- In(101)/MoTe$_2$ monolayer junction: ML-r2SCAN+rVV10 unrelaxed work of separation 0.45 J/m²
- Cd$_2$Ga$_2$O$_5$ [R3m, rhombohedral]: ML-DFT-r2SCAN hole mass 2.58 m_e
- AlSnO3 [P-31m]: ML-DFT-r2SCAN estimated band gap 2.87 eV
- amorphous Nb$_{0.4}$Al$_{0.32}$Ga$_{0.28}$O$_x$: ML-r2SCAN with HSE06's shift (remark: a learned potential made the glass; this method failed a lab check) estimated Tauc gap 4.42 eV